Surrogate-model predictions

crystal  symmetry  system  functional  remark  result
anatase TiO2  I41/amd  1NN complex of Sc substituting for Ti with the Sn_Ti substitutional defect  surrogate HSE06  shallow levels aren't counted  0/-1 transition level relative to the CBM (downward) 2.81 eV
θ-Al2O3  C2/m  Ga substituting for Al with an extra Cu atom between lattice sites as its nearest neighbour  ML-predicted HSE06  -  neutral binding energy 0.32 eV
zinc-blende CdTe  F-43m  first-neighbour pair formed by Sc substituting for Cd and Cl occupying one Te site  ML-estimated HSE06  -  binding energy (positive if they attract) (Cl_Te(+1) + Sc_Cd(+1) → Cl_Te–Sc_Cd(+2)) -0.22 eV
wurtzite GaN  P63mc  Zn on Ga's site next to interstitial Co  ML-HSE06  shallow levels aren't counted  depth of the +2/+1 level below the CBM 2.67 eV
monoclinic ZrO2  -  W on the Zr sublattice immediately neighbouring Zn at a site normally held by Zr  ML-HSE06  -  binding energy (positive if they attract) (Fermi level at mid-gap) 1.18 eV
baddeleyite-type HfO2  -  B atom occupying a Hf site paired with the Hf vacancy  surrogate HSE06  -  binding energy for all-neutral constituents 1.34 eV
C  Fd-3m  complex of As replacing a C atom and a N atom at an interstitial site  ML-estimated HSE06  -  binding energy of the pair in charge state +2 -0.88 eV
silicon  -  Zn on the Si sublattice adjacent to one Ag atom in place of a host Si atom  estimated HSE06  -  binding energy of the neutral pair 1.8 eV